Estimates from a network trained on simulations for real and hypothetical materials

With ML-r²SCAN, we obtain for AgZn12Al2Ge [P4/mmm] a predicted band gap of 0.0 eV.